InAlAs (In content 6.25%)/Zn0.9375Cd0.0625S0.8125Te0.1875 (substrate: GaAs(001)) was studied in ML-HSE06 + spin-orbit coupling, where its estimated Eg(second layer) equals 2.28 eV.
Within ML-HSE06 + spin-orbit coupling, InGaSb (In content 12.5%)/AlGaSb (Al content 43.75%) (substrate: InAs(001)) is found to have an estimated Eg(second layer) of 1.11 eV.
SiGe (Ge content 87.5%)/InGaAs (In content 87.5%) (substrate: InP(001)) was studied in ML-HSE06 + spin-orbit coupling, where its estimated Eg(second layer) equals 0.370 eV.
Within ML-HSE06 + spin-orbit coupling, SiGe (Ge content 50%)/Ge (substrate: Si0.25Ge0.75(110)) is found to have an estimated Eg(second layer) of 0.65 eV.